Neural-network predictions for real and hypothetical materials (not simulated directly):

With ML-r2SCAN, we obtain for TmPt2Au (space group R3m) a G of 54 GPa. Calculations on NbMo on amorphous Al2O3 with ML-r2SCAN (remark: a learned potential made the glass) yield a W_sep (unrelaxed) of 2.51 J/m².